# Surrogate-model predictions for possibly hypothetical materials

With ML-r2SCAN, we obtain for barium bismuthate (P2₁/c) a mean linear CTE at room temperature of 11.8 ppm/K.